| crystal | space group | case | theory | defect formation energy [eV] |
|---|---|---|---|---|
| Be11 Mg2 N10 Si1 | P-1 | neutral N vacancy, in the nitrogen-rich limit | ML-DFT-r2SCAN | 5.52 |